Surrogate-model predictions for real and hypothetical materials (not simulated directly)

ML-r2SCAN meta-GGA gives monoclinic C3Ga3Mo2V4 (space group C2/c) a universal anisotropic index of 0.145.

ML-r2SCAN meta-GGA gives tetragonal CCa2MgRu (space group P4/mmm) a universal anisotropic index of 3.5.

ML-r2SCAN meta-GGA predicts that TbTiO3F (space group P21/c) has a universal anisotropic index of 0.58.

ML-r2SCAN meta-GGA predicts that monoclinic AlMnS6Y2 (space group P2_1/c) has a universal anisotropic index of 0.36.